Rough figures, taken from calculations and perturbed at random.

Approximate r2SCAN+rVV10 with HSE06 band edges | MoTe2 on GeSe | conduction band step from GeSe to MoTe2 | -0.42 eV
Next is Li_i migration in corundum aluminum(III) oxide (R-3c, No. 167, singly positive), where approximate HSE06 puts the migration barrier in the (0 0 1) plane at 2.40 eV.
For the metastable trap level Et − Ev (+/0) for B on Al's site next to Ge on Al's site in wurtzite AlN (P63mc), the approximate HSE06 value is about 5.3 eV.
Entry for Sn3Ta on ZrO2 (remark: a learned potential made the glass): approximate r²SCAN unrelaxed W_sep = about 0.8 J m-2.
When Pnma TiB(101) on P6/mmm YGa2(10-11) is treated with approximate r2SCAN+rVV10, the work of interfacial separation is about 2.7 J m-2.
Property: E_bind for N_O^{••} + Sr_Zr′′ → (N_O-Sr_Zr)^{×} (isolated defects minus complex); system: the Sr–N complex (Sr_Zr–N_O) in monoclinic zirconium(IV) oxide (remark: N_O–Sr_Zr(0) has rearranged away from the named sites; the host may rearrange around N_O–Sr_Zr(0)); approximate r²SCAN value: 1.55 eV.
We report the approximate HSE06 E_bind for neutral pair from neutral constituents (isolated defects minus complex) for the La–Hf complex (La_Al–Hf_Al) in sapphire (aluminum(III) oxide) as 1.32 eV.
In approximate r²SCAN, the maximum E_saddle among steps that move the dopant associated with V_Au-mediated In_Au diffusion in fcc gold (Fm-3m, No. 225) is about 0.51 eV.
Going by approximate r²SCAN, the ΔE (substituting for As in bulk AlAs, relative to the main interface site) for the AlAs/GaAs(001) heterojunction with an interfacial O_As defect (1.56×10¹⁴ atoms/cm²) (remark: a nearly equal site gives another shift) should be about 0.1 eV.
